Crystal  Symmetry  Theory  Estimated VBM–CBM gap [eV]
Cu2NiF8  C2  ML-r²SCAN+U  0.90
Mn6CoPt  P4/mmm  ML-r2SCAN  0.00
C18H10ClN3O3  P-43m  ML-r²SCAN+rVV10  2.57
KAg3Mn(CN)6  P312  ML-r2SCAN  2.15
Ag2PtAs  Amm2  ML-r²SCAN+rVV10  0.00
InCu2Zn  Fm-3m  ML-r2SCAN  0.00
Cs8OI3Cl3  R-3m  ML-r²SCAN+rVV10  2.25
Rb2OsO2F4  I4/mmm  ML-r²SCAN+rVV10  1.74